Surrogate-model predictions

With ML-estimated HSE06, we obtain for interstitial Sb diffusion in zircon-type O4SiZr [I4_1/amd] (5+ charge state) a migration barrier of 2.24 eV.
Calculations on the S–vacancy pair moving on the N sublattice in AlN (4+ charge state) with estimated HSE06 yield a migration barrier of 2.87 eV.
With estimated HSE06, we obtain for the complex formed by Ga replacing O and Y replacing Si (Ga_O–Y_Si) in α-quartz O2Si [P3_221] a pair binding energy (Ga_O^{1+} + Y_Si^{0} -> (Ga_O-Y_Si)^{1+}, positive = bound) of 4.47 eV.
With ML-estimated HSE06, we obtain for Cl on O's site next to Zn on Zr's site in monoclinic ZrO2 [P21/c] (remark: shallow levels aren't counted) an E(1+/1−) - E_VBM of 1.16 eV.
With surrogate HSE06, we obtain for the complex formed by C replacing O and Sc replacing Al (C_O–Sc_Al) in α-Al2O3 [R-3c] a pair binding energy (Fermi energy at mid-gap, positive = bound) of 0.21 eV.
Calculations on the complex formed by O replacing N and W replacing B (O_N–W_B) in h-BN with ML-predicted HSE06 yield a pair binding energy (O_N^{1+} + W_B^{1-} -> (O_N-W_B)^{0}, positive = bound) of 3.13 eV.
Calculations on Cl migration by the vacancy mechanism in La2O3 [P-3m1] (hexagonal, on O's site, paired with a vacancy of O, charge +1) with ML-HSE06 yield a migration barrier of 2.63 eV.
With ML-estimated HSE06, we obtain for the complex formed by Al replacing Hf and a Li interstitial (Al_Hf–Li_i) in ferroelectric orthorhombic HfO2 a pair binding energy (Al_Hf^{1-} + Li_i^{0} -> (Al_Hf-Li_i)^{1-}, positive = bound) of 0.73 eV.
With ML-estimated HSE06, we obtain for the complex formed by La replacing Si and Zn replacing Hf (La_Si–Zn_Hf) in hafnon (HfO4Si) a pair binding energy (La_Si^{0} + Zn_Hf^{1-} -> (La_Si-Zn_Hf)^{1-}, positive = bound) of 1.71 eV.
With surrogate HSE06, we obtain for S on W's site next to Ti on W's site in 2H-WS2 [P63/mmc] a pair binding energy (neutral pair from neutral constituents, positive = bound) of 0.39 eV.
Calculations on the complex formed by Li replacing In and Mg replacing In (Li_In–Mg_In) in InP with surrogate HSE06 (remark: shallow levels aren't counted) yield an E_CBM - E(0/1−) of 1.19 eV.
Calculations on the complex formed by Al replacing Zn and Cd replacing In (Al_Zn–Cd_In) in GaInO4Zn [P2/m] (an ordered alloy) with ML-HSE06 yield a pair binding energy (Al_Zn^{1+} + Cd_In^{1-} -> (Al_Zn-Cd_In)^{0}, positive = bound) of 0.39 eV.
With ML-HSE06, we obtain for a nitrogen divacancy (V_N–V_N) in sinoite (N2OSi2) (remark: shallow levels aren't counted) an E(1+/0) - E_VBM of 2.29 eV.
With surrogate HSE06, we obtain for the complex formed by a C antisite on the Si site and Sb replacing C (C_Si–Sb_C) in 4H-CSi a pair binding energy (C_Si^{0} + Sb_C^{1+} + e⁻ -> (C_Si-Sb_C)^{0}, positive = bound) of 1.78 eV.
With ML-predicted HSE06, we obtain for the complex formed by a C interstitial and a vanadium interstitial in beta-Ga2O3 a pair binding energy (neutral pair from neutral constituents, positive = bound) of 1.11 eV.
With estimated HSE06, we obtain for a vacancy of Mg next to interstitial C in MgO [Fm-3m] (remark: shallow levels aren't counted) an E(2−/3−) - E_VBM of 6.26 eV.